Within ML-r²SCAN, Er2CoGa8 (space group P4/mmm) is found to have a ΔHf of -0.49 eV per atom.

Within ML-r²SCAN, KCuU2V2O12 (space group P2_1/c) is found to have a bulk modulus K of 37.4 GPa.

BaHfSb2 (space group C222) was studied in ML-r²SCAN, where its bulk modulus K equals 45.5 GPa.

Within ML-r²SCAN, the CaY2Pt (001) surface (space group Cmcm) is found to have a work function of 2.97 eV.